1. BaPuO3 in Pm-3m: ML-r2SCAN+U effective mass of a hole (m*h) 1.92 m_0
2. Nd2NiS4 in I-4m2: ML-r2SCAN+U effective mass of a hole (m*h) 1.06 m_0
3. Na2CrO4 in I-42m: ML-r2SCAN effective mass of a hole (m*h) 6.0 m_0
4. Ba2Li2YbSbCl12 in Cm: ML-r2SCAN+rVV10 effective mass of a hole (m*h) 9.5 m_0
5. Al(SH)Se in Cm: ML-HSE06 with spin-orbit coupling where it matters, averaged at 300 K, over all directions avg. mh* at the HSE06 level 0.92 m_0
6. FrTa(AsO4)2 in P1: ML-r2SCAN effective mass of a hole (m*h) 8.6 m_0
7. Cs2SbH in P4/nmm: ML-r2SCAN+rVV10 effective mass of a hole (m*h) 1.75 m_0
8. Cs2Ni2PdS4 in Fmmm: ML-r2SCAN+rVV10 effective mass of a hole (m*h) 4.0 m_0